Predictions of a model fitted to DFT for materials that may not exist (not first-principles results)

ML-DFT-HSE06 run on MgSnSbP (Cc), tin-on-magnesium antisite (Sn_Mg) (remark: further charges may be stable) finished: (+1/0) defect level above the top of the valence band = 1.06 eV
ML-r2SCAN+rVV10 run on NiSi2(110) with a Pt3Sn(111) overlayer (remark: this method failed a lab check) finished: work of separation (WoS) = 2.96 J/m²
ML-DFT-HSE06 run on CaBe2As2 (Pnma), (001) slab, from the bulk band edges finished: VBM depth below vacuum = 4.10 eV
an ML model of a dielectric-dependent hybrid + spin-orbit coupling run on interface of β-AlGaO3 with β-Al0.25In0.5Ga1.25O3, strained to β-Al0.75In0.25GaO3 (010) (remark: this method failed a lab check) finished: valence-band offset (first layer minus the second layer) = -0.16 eV